formula  symmetry  case  method  remark  result
Na₂AgO₂F  C2/m  -  ML-DFT (r2SCAN)  -  hole mass 2.79 m_e
In₂GaBiTe₆  P-31c  diffusion of interstitial Te, path: the easiest  ML-r²SCAN on a learned potential's paths  -  diffusion barrier 0.44 eV
crystalline Zn₃Nb/a-ZrO₂ gate stack, with 4.5 O/nm² at the interface  -  -  ML-DFT (r2SCAN)  a learned potential made the glass  work of separation W_sep without relaxation 3.25 J m-2
La₁₂Ag₆O₂₅  C2  -  ML-DFT (r2SCAN)  -  hole mass 4.7 m_e